However they are worded, all statements below give machine-learned estimates of the named method's results, not calculations or measurements. Some random noise has been added.

With ML-estimated HSE06, the neutral-state binding energy for the nearest-neighbour pair of O at a site normally held by Ge and a substitutional Mg atom in germanium is about 2.52 eV.
The ML-estimated HSE06 data give the trapping energy (energy released when the neutral cluster binds one more neutral interstitial) for the N_i defect bound to a monovacancy with two S substituted in its first shell in germanium as 1.7 eV.
For a single Au atom replacing Ge as a nearest neighbour of substitutional Cr on the Ge site in SiGe (F-43m), the pairing energy (isolated neutral defects minus neutral pair, positive if bound) at the ML-estimated HSE06 level of theory is about 0.5 eV.
[ML-estimated HSE06] The attachment energy (one extra neutral interstitial joining a neutral cluster, positive if bound) for the vanadium interstitial held at a monovacancy with one Bi substituted in its first shell in silicon is 2.52 eV.
In the ML-estimated HSE06 description of a vacant site bordered by one Si in substitutional positions in germanium with the C interstitial attached, the interstitial binding energy (relative to the existing neutral cluster and a distant neutral interstitial, positive if bound) is about 5.2 eV.
Question: For one Pt atom in an interstitial position held at the vacancy-centred PV cluster in Ge (Fd-3m), what is the incremental binding energy (separate cluster and interstitial minus the combined complex, all neutral) in ML-estimated HSE06? Answer: 4.08 eV.
For an extra Fe atom between lattice sites held at the vacancy-dopant cluster AsV in Si (Fd-3m), ML-estimated HSE06 gives the trap binding energy (last interstitial only, all species neutral, positive if trapped) as about 3.6 eV.
When an extra F atom between lattice sites and one B atom in place of a host Ge atom in adjacent positions in the Ge lattice is treated with ML-estimated HSE06, the neutral-pair binding energy is 0.70 eV.
The short answer is that the ML-estimated HSE06 stepwise interstitial binding energy for the N_i defect trapped by a monovacancy with one Be substituted in its first shell in Ge (remark: all defects neutral) is 3.8 eV.
For an extra C atom between lattice sites held at the C4V complex in Si, the ML-estimated HSE06 interstitial detachment energy (cost of moving the added interstitial far from the cluster, all species neutral) is about 2.9 eV.
For the vacancy-centred Te2V cluster in silicon with the N_i defect attached, the interstitial binding energy (relative to the existing neutral cluster and a distant neutral interstitial, positive if bound) expected from ML-estimated HSE06 is 2.85 eV.
This section concerns Au at a site normally held by Ge with one Au atom in place of a host Si atom as its nearest neighbour in SiGe, ordered as zinc blende (the real alloy is random), whose pairing energy (isolated neutral defects minus neutral pair, positive if bound) in ML-estimated HSE06 is 0.5 eV.
Note that the ML-estimated HSE06 neutral-interstitial binding energy for one O atom in an interstitial position added to a vacancy decorated with one As on adjacent substitutional sites in germanium is about 1.6 eV.
Applied to SiGe (F-43m) containing Zr occupying one Si site and interstitial Cr as nearest neighbours (remark: all defects neutral), ML-estimated HSE06 gives the pair binding energy as 1.3 eV.
If ML-estimated HSE06 is used for a single In3V defect in Si with interstitial Al attached, the resulting interstitial binding energy (relative to the existing neutral cluster and a distant neutral interstitial, positive if bound) is about 1.98 eV.
